Approximate values from a learned model for known or invented materials.

At the ML-r2SCAN+rVV10 level, amorphous Sn63Si18Zn9Hf10 oxide (remark: a learned potential made the glass) shows a Young modulus of 113 GPa. At the ML-r2SCAN+rVV10 level, NaCa2IO6 (P21/c) shows a bulk modulus of 96 GPa.